ML estimates for possibly hypothetical materials (not calculations)

We ran ML-r2SCAN shifted to the HSE06 gap on Hf3Zr3GePd3O20 (P-31c) and found that its refractive index for 589 nm light polarised normal to the c axis is 2.44.
We ran ML-r2SCAN meta-GGA on SnPd8Hf2 (C2/m) and found that its SOC-corrected formation energy is -0.68 eV/atom.
We ran ML-r2SCAN+U on Fe3RuO6 (Ia-3) (at 300 K) and found that its lattice heat diffusivity is 2.83 mm²/s.
We ran ML-r2SCAN+rVV10 with HSE06 band edges on a NdMg2 (111)/MgCl2 (0001) Schottky contact (remark: this method failed a lab check; 4f levels left out) and found that its p-type barrier height is 6.22 eV.